Estimates, from a fitted model

# ML-estimated formation energy [eV/atom]; ML-estimated volume per atom [Å³ per atom]; ML-estimated bulk modulus K [gigapascals]
Cs₅Pd₂Cl₉: -1.73 37.3 11.7
Be₂Sn: 0.09 15.27 80
BaAgBr₃: -1.77 30.7 26.8
Ta2Pd3: -0.38 15.69 209
Co2O3: -1.27 8.95 236
Zn(BrO₃)₂: -0.36 14.84 20.8
NaH2NO3: -0.90 11.27 20.3
I₅Sb: -0.17 44.0 8.9
HfTe: -0.80 22.9 107
Sr3Li2SeO7: -2.45 13.08 83
Sr(HO)₂: -2.01 11.96 31.8
SrSn₃: -0.49 28.2 40.4
zinc dihydride: 0.04 11.14 23.2
Na3B3Mo2W6O28: -2.27 12.32 83
Sr₃B₂N₄: -1.22 16.40 72
ordered LiSe₀.₅S₁.₅: -0.76 19.19 28.6
Dy5Sb3: -1.11 27.2 69
C9Br11: 0.17 23.0 10.1
SrBr₂O₆: -0.82 16.37 31.9
Tl₂FeSnS₄: -0.51 25.5 29.1
Rb3Tm2Co4Br13: -1.51 30.2 16.4
LiBBr₄: -1.03 27.8 9.8
K₂LiPrCl₆: -2.43 27.1 22.1
LiCa2TaCuO6: -2.73 11.56 119
MgSnS3: -0.98 21.1 59
Sb₈Se₉: -0.23 27.4 40.7
Rb2NaSbCl6 (Fm-3m): -1.69 30.3 18.3
SiEu: -0.72 25.3 54
CuSi2Sb: 0.02 19.62 79
GaN3: 0.31 13.12 52
BaBr₂F₁₂: -1.65 15.97 15.4
Ga7O10: -2.26 10.39 186